At the ML-DD-RSH-CAM with spin-orbit coupling level, Ce2GdLuS6 (space group Pccn) shows a predicted band gap Eg of 2.33 eV. According to ML-hybrid DFT (HSE06), Hf2NiSi (space group I-4m2, No. 119) has a predicted band gap Eg of 0.00 eV. At the ML-hybrid DFT (HSE06) level, KNa3Sc4Ge4O16 (space group P21) shows a predicted band gap Eg of 5.76 eV. At the ML-hybrid DFT (HSE06) level, SnTeO4F2 (space group P-421m, No. 113) shows a predicted band gap Eg of 3.21 eV. At the ML-hybrid DFT (HSE06) level, Rb3SiF7 (space group P4/mbm, No. 127) shows a predicted band gap Eg of 7.97 eV. At the ML-HSE06+D3 level, Na2SiTeO6 (space group P-3, No. 147) shows a predicted band gap Eg of 5.52 eV. At the ML-hybrid DFT (HSE06) level, Mg2Be2ZnCdS6 (space group P-1, No. 2) shows a predicted band gap Eg of 4.05 eV. At the ML-DD-r²SCANH with spin-orbit coupling level, Mn6Cd3I2Cl13 (space group Pnma, No. 62) shows a predicted band gap Eg of 4.22 eV. At the ML-hybrid DFT (HSE06) level, K7Li23Si7B2S33 (space group P-1, No. 2) shows a predicted band gap Eg of 3.74 eV. At the ML-hybrid DFT (HSE06) level, Ba6Si5As14 (space group P21, No. 4) shows a predicted band gap Eg of 1.27 eV. At the ML-GW (G0W0@HSE06) level, K2Mg4MnO4(ClO4)(OH)8 (space group P21) shows a predicted band gap Eg of 4.76 eV. At the ML-hybrid DFT (HSE06) level, Mg2ScAlO5 (space group Ima2, No. 46) shows a predicted band gap Eg of 5.39 eV. At the ML-hybrid DFT (HSE06) level, Sc6SbN3P2 (space group C2/m, No. 12) shows a predicted band gap Eg of 0.00 eV. According to ML-hybrid DFT (HSE06), KLi2ThCl8 (space group P2/m, No. 10) has a predicted band gap Eg of 3.36 eV. According to ML-hybrid DFT (HSE06), BaSiB2O6 (space group Pccn, No. 56) has a predicted band gap Eg of 7.28 eV. According to ML-hybrid DFT (HSE06), Ag2TaNbO6 (space group P4/mmm) has a predicted band gap Eg of 2.65 eV. According to ML-hybrid DFT (HSE06), BaAlF5 (space group P212121) has a predicted band gap Eg of 9.87 eV. According to ML-hybrid DFT (HSE06), Cs2KSbF6 (space group I4/m, No. 87) has a predicted band gap Eg of 5.47 eV. According to ML-HSEsol, CsLi3TiS4 (space group R3m) has a predicted band gap Eg of 3.64 eV. At the ML-hybrid DFT (HSE06) level, Er2TeO6 (space group P42/mnm, No. 136) (remark: 4f levels left out) shows a predicted band gap Eg of 4.72 eV. According to ML-hybrid DFT (HSE06), Sr2Ca2TiCuF14 (space group P-1, No. 2) has a predicted band gap Eg of 4.98 eV. According to ML-DD-r²SCANH with spin-orbit coupling, Ba5Sb2 (space group C2/c, No. 15) has a predicted band gap Eg of 0.33 eV. At the ML-hybrid DFT (HSE06) level, CdNi2Se2O2 (space group R-3m, No. 166) shows a predicted band gap Eg of 0.00 eV. At the ML-hybrid DFT (HSE06) level, CuC5N2H5I (space group P-1) shows a predicted band gap Eg of 2.00 eV. At the ML-hybrid DFT (HSE06) level, Ti5Si2TePt6S9 (space group P-1, No. 2) shows a predicted band gap Eg of 0.29 eV. According to ML-hybrid DFT (HSE06), Sr12Ni11PdO31 (space group P4122, No. 91) has a predicted band gap Eg of 1.66 eV. At the ML-hybrid DFT (HSE06) level, Ta2MnSi6 (space group Pmc21, No. 26) shows a predicted band gap Eg of 0.00 eV. At the ML-hybrid DFT (HSE06) level, Cs3MnBr7 (space group P4/mbm, No. 127) shows a predicted band gap Eg of 0.91 eV. At the ML-DD-r²SCANH with spin-orbit coupling level, CdIn2SiP4 (space group I-42m) shows a predicted band gap Eg of 2.09 eV. At the ML-hybrid DFT (HSE06) level, K2Ag2VBr6 (space group C2/m, No. 12) shows a predicted band gap Eg of 2.95 eV. According to ML-hybrid DFT (HSE06), BaCaY2F10 (space group Cmc21) has a predicted band gap Eg of 9.34 eV. At the ML-hybrid DFT (HSE06) level, SrPt3V4O12 (space group R-3, No. 148) shows a predicted band gap Eg of 1.14 eV.